Estimates, from a fitted model

# ML-estimated fundamental gap [eV]; ML-estimated linear thermal expansion coefficient [ppm/K]; ML-estimated shear modulus μ [gigapascals]
LaSiHO 1.63 11.9 38.5
Cd2SmH12Br4N5 3.78 22.9 11.5
Sr2Pb4.92Sn0.08N8 0.96 12.5 35.0
ZrRb2I6 2.17 36.1 6.2
ScAlSe3 2.07 10.8 20.5
FeYSeO6 2.36 6.9 60
SnInAsS 0.60 12.3 20.3
cubic SnNa2IBr5 (#225) 2.16 34.1 5.5
Pd0.9Ti0.1SeS 0.82 9.0 18.4
BiNaRb2Cl6 3.19 31.0 10.0
Li2NiSn3Se5.6S2.4 1.10 15.5 17.7
ZnSe0.9Te0.1 2.44 8.0 28.4
Cd0.75Sr0.25Zn3S4 3.16 7.3 26.4
BaGeN2 3.27 9.1 44.2
TeS0.04Se2.96 1.44 27.8 12.2
Sr3P4Cu3S16 2.69 13.7 18.8
InAs0.87Sb0.13 0.27 4.8 27.6
Cu3TaSeS3 2.63 10.6 24.7
Ag1.94Cu0.06BiI5 1.74 25.3 7.1
GdKRb2Br6 4.62 30.7 7.0
CaDyRbS3 3.78 15.0 29.0
Cu12As4S12.2O0.8 1.80 13.2 14.4
SnS0.26Se1.74 1.27 12.0 19.6
Y2K2As2S9 2.44 20.8 13.2
AgInSe4Zn2 (I-42m) 1.42 7.1 20.7
rhombohedral SrCo2S2O8 (#148) 3.78 12.8 34.1
Ca3Rh2P4O16 2.46 10.9 39.8
Li0.2Cs0.8Bi3Cl2O4 3.26 21.6 16.2
GaSrGeH 0.76 15.5 39.4
K2Al2SiS6 3.98 19.5 12.7
Sb0.8Bi0.2RhSe 0.59 9.1 63
Pd2Pr2S2O3 1.55 10.4 46.1